{"compound": "Na2NiFe(CN)6", "space_group": "Fm-3m, #225", "method": "ML-HSE", "ion-clamped dielectric constant": 2.75}
{"compound": "Ca2MgP2", "space_group": "Cmc2_1, #36", "method": "ML-r²SCAN", "ion-clamped dielectric constant": 7.05}
{"compound": "BaZnSnS4", "space_group": "P-1, #2", "method": "ML-r²SCAN", "clamped-ion permittivity ε_∞ computed with the r2SCAN functional": 4.90}
{"compound": "NaSm2CuSe4", "space_group": "Cmcm, #63", "method": "ML-HSE", "ion-clamped dielectric constant": 6.44}
{"compound": "Rb3InS3", "space_group": "C2/m", "method": "ML-r²SCAN and r²SCAN+rVV10", "ion-clamped dielectric constant": 3.43}
{"compound": "C2H10F10N2La2", "space_group": "P2_1, #4", "method": "ML-r²SCAN+rVV10 and HSE06", "ion-clamped dielectric constant": 2.30}
{"compound": "TiIrAs", "space_group": "F-43m, #216", "method": "ML-HSE", "ion-clamped dielectric constant": 15.6}
{"compound": "CuPtO2", "space_group": "Pmna, #53", "method": "ML-r²SCAN and HSE06", "ion-clamped dielectric constant": 6.61}
{"compound": "CaSr3Te4", "space_group": "Pm-3m", "method": "ML-r²SCAN and r²SCAN+rVV10", "ion-clamped dielectric constant": 5.51}
{"compound": "Rb3PaTe4", "space_group": "Cmmm, #65", "method": "ML-HSE", "ion-clamped dielectric constant": 5.29}
{"compound": "PrV3O9", "space_group": "C2221", "method": "ML-HSE", "ion-clamped dielectric constant": 3.38}
{"compound": "CsBa2Cr2F11", "space_group": "I4/mmm, #139", "method": "ML-HSE", "ion-clamped dielectric constant": 2.22}
{"compound": "Cu2FeF9", "space_group": "P-3m1, #164", "method": "ML-HSE", "ion-clamped dielectric constant": 3.65}
{"compound": "Lu3CuSnS7", "space_group": "P6_3, #173", "method": "ML-HSE", "ion-clamped dielectric constant": 6.42}
{"compound": "Tl2PbGeS4", "space_group": "I-42m, #121", "method": "ML-HSEsol", "ion-clamped dielectric constant": 7.77}
{"compound": "C38H38O2", "space_group": "P-1, #2", "method": "ML-r²SCAN", "clamped-ion permittivity ε_∞ computed with the r2SCAN functional": 3.01}
{"compound": "europium(III) oxide (Eu2O3)", "space_group": "Ia-3, #206", "method": "ML-r²SCAN", "ion-clamped dielectric constant": 4.49}
{"compound": "La6Po2SeS6", "space_group": "P21/c", "method": "ML-r²SCAN", "ion-clamped dielectric constant": 7.40}
{"compound": "sodium tungstate (Na2WO4)", "space_group": "C2/m, #12", "method": "ML-r²SCAN", "ion-clamped dielectric constant": 2.65}
{"compound": "RbU(BO3)2", "space_group": "R-3, #148", "method": "ML-HSE", "ion-clamped dielectric constant": 2.98}
{"compound": "Gd2Pd2O7 pyrochlore", "method": "ML-HSE06, on the structure from PBE0", "electronic contribution to the relative permittivity at the HSE06 level": 6.94}
{"compound": "RbNiSe2", "space_group": "Fddd", "method": "ML-r²SCAN+rVV10 and HSE06", "ion-clamped dielectric constant": 6.52}
{"compound": "ZnZrN2", "space_group": "P3m1", "method": "ML-HSE", "ion-clamped dielectric constant": 7.15}
{"compound": "CdSiO3", "space_group": "P42/ncm", "method": "ML-r²SCAN", "ion-clamped dielectric constant": 3.19}
{"compound": "Zn4TeSeS2", "space_group": "I-42m", "method": "ML-HSE", "ion-clamped dielectric constant": 6.04}
{"compound": "CaHfTeO6", "space_group": "C2/m, #12", "method": "ML-HSE", "ion-clamped dielectric constant": 3.28}
{"compound": "Li5PS", "space_group": "P63/mmc", "method": "ML-HSE", "ion-clamped dielectric constant": 5.01}
{"compound": "Sr3CaTi4Si2Ge2O20", "space_group": "C2", "method": "ML-r²SCANh", "ion-clamped dielectric constant": 3.79}
{"compound": "SiSn5Ge2O15", "space_group": "I-42m, #121", "method": "ML-HSE", "ion-clamped dielectric constant": 3.98}
{"compound": "LaY4Al3O12", "space_group": "P-31m, #162", "method": "ML-r²SCAN", "ion-clamped dielectric constant": 4.04}
{"compound": "Cu2WO4", "space_group": "C2, #5", "method": "ML-r²SCANh", "ion-clamped dielectric constant": 5.40}
{"compound": "Ba5Sr6GeB4N10", "space_group": "Pnma, #62", "method": "ML-r²SCANh", "ion-clamped dielectric constant": 5.02}